Machine-learning estimates, not calculations

With surrogate HSE06, we obtain for Nb on Hf's site next to Nb on Hf's site in baddeleyite-type HfO2 a pair binding energy at total charge -1 of 0.2 eV.